Learned estimates of DFT results for known or invented materials (not first-principles results)

Formula  Symmetry  Case  Theory  Remark  E_c − ε(0/1-) [eV]
MgBaSe2  I-42d  Se on Ba's site  ML-r2SCAN+rVV10 with HSE06 band edges  further charges may be stable  1.46